Machine-learning estimates:

BaMoB₄ [No. 55], neutral vacancy on the B sublattice (V_B), B-rich conditions
functional: ML-r²SCAN
formation energy E_f: 2.56 eV

CeCrBO₅ [No. 15], neutral vacancy on the Ce sublattice (V_Ce), Ce-rich conditions
functional: ML-r2SCAN+U
formation energy E_f: 11.52 eV

Sr2In3Zn [P3m1], neutral In vacancy, In-rich
functional: ML-r²SCAN
formation energy E_f: 1.47 eV

W₂N₃ [No. 166], neutral vacancy on the N sublattice (V_N), N-rich conditions
functional: ML-r²SCAN
formation energy E_f: 1.30 eV

Na3MoCu6 [P21/c], neutral Cu vacancy, Cu-rich
functional: ML-r2SCAN+U
formation energy E_f: 0.57 eV

Sb₂TeSe₂ [No. 166], neutral vacancy on the Te sublattice (V_Te), Te-rich conditions
functional: ML-r2SCAN+D4
formation energy E_f: 1.56 eV

Mg₂GeO₄ [No. 36], neutral vacancy on the Ge sublattice (V_Ge), Ge-rich conditions
functional: ML-r²SCAN
formation energy E_f: 9.84 eV

Ca₇Al₁₀ [No. 166], neutral vacancy on the Ca sublattice (V_Ca), Ca-rich conditions
functional: ML-r²SCAN
formation energy E_f: 1.48 eV

Bi2MgCoO6 [P21/c], neutral O vacancy, O-rich
functional: ML-r2SCAN+U
formation energy E_f: 1.41 eV

Ni₉Sb₂As₃P [No. 25], neutral vacancy on the Sb sublattice (V_Sb), Sb-rich conditions
functional: ML-r²SCAN
formation energy E_f: 1.41 eV

Ti3Zn24In5Rh2 [P-62m], neutral Rh vacancy, Rh-rich
functional: ML-r²SCAN
formation energy E_f: 2.12 eV

FePd [No. 129], neutral vacancy on the Pd sublattice (V_Pd), Pd-rich conditions
functional: ML-r²SCAN
formation energy E_f: 1.60 eV